Machine-learning estimates:

Compound, Space group, Case, Method, Result
MgLa3O6, P-1, -, ML-r2SCAN+U, estimated band gap 0.67 eV
KTlF2(101) surface, "P4/nmm, #129", -, ML-r2SCAN meta-GGA, ionization potential 5.17 eV
NaLi3V2FeP3O14, "P21, #4", -, ML-r2SCAN+U, formation energy -2.51 eV/atom
Ca4Ag3In, "Pmm2, #25", -, ML-r2SCAN meta-GGA, bulk modulus 37.3 GPa
Ga10Co9Ni2Rh3, "I4mm, #107", "(Ga_Ni + Ni_Ga) defect complex, charge: 0", ML-r2SCAN meta-GGA, energy to exchange two nearby atoms 0.56 eV
SnZn2, "P63/mmc, #194", "Zn vacancy (V_Zn) diffusion, path: the easiest", ML-r2SCAN on a learned potential's paths, migration barrier 0.32 eV
MgCd4Sn3Te7Se, R3m, -, ML-r2SCAN+rVV10, static dielectric constant 29.5
Hf3TiO6, "Cmm2, #35", -, ML-r2SCAN meta-GGA, estimated band gap 0.00 eV